# Approximate values from a learned model for materials that may not exist

At the ML-DFT-HSE06 level, amorphous Si-La-O-N (cation ratio Si:La = 77:23, N/(N+O) = 0.2) (remark: a learned potential made the glass) shows a predicted band gap Eg including band-tail states of 4.67 eV.

According to ML-DFT-r2SCAN, Ba3YbNb2PO12 (C2/m, No. 12) has an effective mass of electrons of 37 m_0.

At the ML-DFT-r2SCAN level, the (111) facet of Mn2Rh3Al (Cmmm, No. 65) shows a surface energy per unit area of 2.36 J m-2.

At the ML-r2SCAN+rVV10 level, Sn(100) deposited on β-gallia-type Ga2O3(010) (remark: this method failed a lab check) shows a work of separation (WoS) of 1.17 J m-2.

According to ML-DFT-r2SCAN, Co3NiPd4 (P4/mmm, No. 123) has a bulk elastic modulus of 190 GPa.

According to ML-DFT-r2SCAN, amorphous SiO2/HfO2 with an oxide layer of Sc, at 10.9×10¹⁴ cations/cm² (remark: a learned potential made the glass; this method failed a lab check; the HfO2 is largely crystalline) has a Vt shift of -0.118 V.

According to ML-r2SCAN+rVV10, Bi2O2Se (R-3m, No. 166) (remark: without LO-TO splitting) has a highest phonon wavenumber at q = 0 (without LO–TO splitting) of 434 1/cm.

At the ML-DFT-r2SCAN level, BaTaNbO6 (P3, No. 143) shows an effective mass of electrons of 7.2 m_0.

At the ML-r2SCAN+rVV10 with HSE06 band edges level, a face-centered cubic Al(110)/cubic SrZrO3(110) stack (remark: this method failed a lab check) shows an n-type SBH of 0.74 eV.

At the ML-DFT-r2SCAN level, the (102) facet of BaAgSeF (P4/nmm, No. 129) (from the bulk band edges) shows an ionization energy of 4.22 eV.

At the ML-r2SCAN+rVV10 with HSE06 band edges level, cubic La2Hf2O7(110) on cubic ZnS(110), coincidence cell 2 shows a valence band offset Ev(La2Hf2O7) − Ev(ZnS) of -1.37 eV.

At the ML-r2SCAN+rVV10 level, the (110) surface of SrO (Fm-3m) shows a surface energy per unit area of 1.27 J m-2.